Estimates for ideal, clean interfaces

P4/nmm BaZrN2(001) on P4/nmm TmOI(001) by estimated r2SCAN+rVV10 → interface separation energy 0.41 J m-2
Pnma SrZrO3(010) on I4/mmm BaO2(001) by estimated r2SCAN+rVV10 → interface separation energy 0.78 J m-2
Cu2ZnGeS4 (001) covered by Ta (110) by estimated r2SCAN+rVV10 (remark: this method failed a lab check: work of separation) → interface separation energy 2.95 J m-2
Pt (001)/ZnAl2O4 (001) (spinel type) interface by estimated r2SCAN+rVV10 (remark: this method failed a lab check: a work of adhesion's change between two substrates) → work of interfacial separation per unit area 1.56 J m-2
hexagonal ZnS (0001)A [4H polytype] covered by Hf5Si3 (0001) by estimated r2SCAN+rVV10 (remark: this method failed a lab check: work of separation) → interface separation energy 2.6 J m-2
Fm-3m Ar(111) on Pmn21 Cu2MgSiS4(010) by estimated r2SCAN+rVV10 → interface separation energy 0.16 J m-2
RbSmO2 (10-14) covered by ScB12 (110) by estimated r2SCAN+rVV10 (remark: this method failed a lab check: work of separation) → interface separation energy 1.59 J m-2
Sr3Ti2O7 (001) covered by LaCuOSe (102) by estimated r2SCAN+rVV10 → interface separation energy 0.95 J m-2
BaMg2Bi2 (0001) covered by Mg (0001) by estimated r2SCAN+rVV10 (remark: this method failed a lab check: work of separation) → interface separation energy 0.74 J m-2
Ag2F (01-11) covered by NiSi (111) by estimated r2SCAN+rVV10 → interface separation energy 2.31 J m-2
P63/mmc Ti2InN(0001) on Pm-3m YPd3(110) by estimated r2SCAN+rVV10 → interface separation energy 4.34 J m-2
KCl (100) covered by HfMo2 (110) by estimated r2SCAN+rVV10 (remark: this method failed a lab check: work of separation) → interface separation energy 0.86 J m-2
PtCoO2 (0001) covered by YIr2 (110) by estimated r2SCAN+rVV10 → interface separation energy 5.25 J m-2
AlGa3N4 (010) [wurtzite (11-20)] covered by tetragonal MoO2 (101) by estimated r2SCAN+rVV10 (remark: this method failed a lab check: work of separation) → interface separation energy 2.71 J m-2
Cmcm YBO3(100) on F-43m ScPtSb(110) by estimated r2SCAN+rVV10 → interface separation energy 1.65 J m-2
tetragonal YSi2 (101) covered by ZrTe (10-11) by estimated r2SCAN+rVV10 → interface separation energy 1.94 J m-2
SrCl2 (110) covered by Re (10-11) by estimated r2SCAN+rVV10 (remark: this method failed a lab check: work of separation) → interface separation energy 0.78 J m-2
Nb4N5 (001) covered by TbTe (100) by estimated r2SCAN+rVV10 → interface separation energy 1.15 J m-2
Fm-3m Au(111) on R-3m NaLuS2(10-14) by estimated r2SCAN+rVV10 (remark: this method failed a lab check: work of separation) → interface separation energy 0.82 J m-2
CaGeN2 (001) covered by Ni3S2 (01-12) by estimated r2SCAN+rVV10 (remark: this method failed a lab check: work of separation) → interface separation energy 2.14 J m-2
ZnCN2 (100) covered by LuIr2 (111) by estimated r2SCAN+rVV10 (remark: this method failed a lab check: work of separation) → interface separation energy 2.03 J m-2
CuCrO2 (1-102) covered by Ta2Ni (110) by estimated r2SCAN+rVV10 (remark: this method failed a lab check: work of separation) → interface separation energy 3.05 J m-2
cubic SrZrO3 (110) covered by InGaO3 (0001) by estimated r2SCAN+rVV10 → interface separation energy 2 J m-2
tetragonal HfO2 (100) covered by Hf3Te2 (001) by estimated r2SCAN+rVV10 (remark: this method failed a lab check: work of separation) → interface separation energy 0.45 J m-2
PdAs2 (110) covered by YPt2 (110) by estimated r2SCAN+rVV10 → interface separation energy 2.68 J m-2
Cmcm YGe3(010) on C2/c ZrMo2O8(001) by estimated r2SCAN+rVV10 (remark: this method failed a lab check: work of separation) → interface separation energy 2.83 J m-2
ThSe2 (101) covered by MoC (10-10) by estimated r2SCAN+rVV10 (remark: this method failed a lab check: work of separation) → interface separation energy 1.06 J m-2
Ca2Si (100) covered by Ba2PCl (10-14) by estimated r2SCAN+rVV10 → interface separation energy 1 J m-2
Mo2C (101) covered by V3B4 (112) by estimated r2SCAN+rVV10 → interface separation energy 4.5 J m-2
BaSe (100) covered by BiOF (001) by estimated r2SCAN+rVV10 → interface separation energy 0.45 J m-2
I4/mcm Hf2Si(001) on P21/c ZrO2(11-1) by estimated r2SCAN+rVV10 (remark: this method failed a lab check: work of separation) → interface separation energy 2.63 J m-2
Pm-3m ZrRu(100) on Cmc21 MoP2(010) by estimated r2SCAN+rVV10 → interface separation energy 4.13 J m-2